Within ML-r2SCAN with HSE06 band edges, a Sc3Si5/ZnO(000-1) Schottky contact (remark: this method failed a lab check) is found to have an n-type Schottky barrier of -0.17 eV.

Within ML-r²SCAN, Rb5ZnGeBr3(001) surface (Pmma) (from the bulk band edges) is found to have an E_vac − E_VBM of 1.88 eV.

Within ML-r²SCAN, the (131) surface of Hf3SiC (Cmcm) is found to have a γ_surf of 2.24 J/m².

Fm-3m Ir(111) on P-4m2 AlGaAs2(100) [zincblende (110)] was studied in ML-r2SCAN+rVV10 (remark: this method failed a lab check), where its ideal work of separation equals 2.85 J/m².

The lutetium–neptunium anti-site defect pair in LuNpO4 (P2/c) (charge: 0) was studied in ML-r²SCAN, where its formation energy of a close antisite pair equals 1.57 eV.

Within ML-r²SCAN, NbZr on amorphous HfSiO4 (remark: a learned potential made the glass) is found to have an unrelaxed W_sep of 2.55 J/m².

Within ML-r2SCAN+U, Lu2FeCoGe4O14 (P2_1/c) (remark: without LO-TO splitting) is found to have a top zone-centre optical mode of 891 cm⁻¹.

A dilute solid solution of indium in W was studied in ML-r²SCAN, where its enthalpy of dissolution of the solute from its elemental form equals 1.98 eV.

Fe2CoRuP2 (Pmc2_1) was studied in ML-r²SCAN, where its plasma energy equals 1.71 eV.

Within ML-r2SCAN+rVV10, the ML SnO/IrO2(110) interface is found to have an unrelaxed work of adhesion of 2.11 J/m².

Within an ML model of a dielectric-dependent hybrid + spin-orbit coupling, BaSnO3/Sr0.5Pb0.5TiO3 on LaAl0.75Sc0.25O3(001) (remark: this method failed a lab check) is found to have a CBO (Sr0.5Pb0.5TiO3 − BaSnO3) of 0.40 eV.

Within ML-GGA-PBEsol, Hf3Mg4In2FeCo2 (I4/mmm) is found to have a ρ(300 K) of 38.2 μΩ cm.